ML estimates for known or invented materials.

Compound; Symmetry; System; Method; Surface energy [J m-2]
BIrO4; Cmmm, no. 65; (010) surface plane; ML-r2SCAN; 0.6